Throughout this document, values are a machine-learned model's estimates of what the named functional would produce, not calculations or measurements. Some random noise has been added.

The estimated r2SCAN data give the film-substrate work of separation (including relaxation, with the impurity remaining on the surface where it is more stable) for Na(110) deposited over 1.2e15 atoms/cm² of C on TiSi2(001) (C54 structure) (remark: not checked against measurements) as 0.8 J/m2.
We report the estimated HSE06 neutral-pair binding energy (positive when the pair is more stable than its separate neutral parts) for one H atom in place of a host N atom paired with the As_Ga substitutional defect at nearest-neighbour distance in wurtzite GaN as about 3.1 eV.
Entry for the nearest-neighbour pair of the Pt_i defect and Bi on the O sublattice in TiO2 (I41/amd): estimated HSE06 binding energy (cost of moving the two defects far apart, all species neutral) = 2.9 eV.
We consider zinc-blende ZnS containing the P-on-S substitution and the Pt_i defect as nearest neighbours, for which the estimated HSE06 association energy (energy released on pairing, with all species neutral) is 3.44 eV.
System: rutile-type SiO2(110) coated with Bi(0001), with 7.1 atoms of H per square nanometre at the boundary (remark: not checked against measurements); functional: estimated r2SCAN; separation energy per unit area (after relaxation, impurity kept on the side that minimizes the energy): 0.03 J/m².
Method: estimated HSE06; property: neutral-state binding energy; structure: the first-neighbour pair formed by the Cu-on-Si substitution and the W_i defect in SiGe, ordered as zinc blende (the real alloy is random); value: 2.18 eV.
Within the estimated HSE06 approximation, the pairing energy (isolated neutral defects minus neutral pair, positive if bound) for W at an interstitial site in the first coordination shell of Al occupying one Ge site in germanium takes the value about 1.3 eV.
[estimated r2SCAN] The interfacial work of separation (both surfaces relaxed, impurity retained by the one that binds it more strongly) for the Zn(0001)/TiO2(110) (rutile structure) junction incorporating 1.0e15 atoms/cm² of Cr (remark: not checked against measurements) is 1.86 J/m².
Q: What is the estimated HSE06 defect-pair binding energy for a defect pair in ZnS (F-43m) with the Ti-on-Zn substitution next to an interstitial Al atom (remark: all defects neutral)? A: 1.42 eV.
The table lists the estimated HSE06 interstitial trapping energy (energy before capture minus energy after, neutral charge states throughout) for interstitial C held at the vacancy-centred C4V cluster in silicon as 2.9 eV.
With estimated HSE06, the neutral-pair binding energy (positive when the pair is more stable than its separate neutral parts) for the Na-on-In substitution adjacent to Cu occupying one In site in In0.5Ga0.5As, with In and Ga in alternate (001) planes (the real alloy is mostly random) is 0.51 eV.
Checked the estimated r2SCAN+rVV10 work of separation after relaxation for the interface between Cr(110) and α-cristobalite-type SiO2(111) containing a sheet density of 3.8e14 H atoms per cm² (remark: this method failed a lab check: a work of adhesion's change between two substrates) and got about 1.1 J/m2.
For the relaxed separation work of an interface holding H at a dose of 7.4e14 cm^-2 between Ru(0001) and rhombohedral perovskite-type LaAlO3(10-14) (remark: this method failed a lab check: a work of adhesion's change between two substrates), estimated r2SCAN+rVV10 yields 1.4 J/m2.
Evaluating the best-site segregation energy (interface minus semiconductor interior) for interstitial Co at the NbS (relaxed from COD 1539266)/Si(001) interface (remark: an idealized interface) with estimated r2SCAN gives -2.4 eV.
Density functional theory with estimated HSE06 puts the defect-defect binding energy for a single Zn atom replacing Be in the first coordination shell of one C atom in an interstitial position in wurtzite BeO (remark: all defects neutral) at about 0.8 eV.
Within estimated HSE06, the interstitial-to-cluster binding energy for a vacant site bordered by two As in substitutional positions in Ge (Fd-3m) after capturing a single vanadium interstitial (remark: all defects neutral) comes to 2.9 eV.
This section concerns a single Sb atom replacing Si at the SiGe(110) face beneath a layer of Pt7Cu (relaxed from COD 9017665) (remark: an idealized interface), whose dopant segregation energy in estimated r2SCAN is about -0.9 eV.
We consider the Au(111)/NiGe(011) (MnP structure) interface after the addition of B at 0.87 monolayer coverage (remark: this method has passed no lab check, and failed one on pairs that react), for which the estimated r2SCAN+rVV10 relaxed work of adhesion is 1.6 J/m².
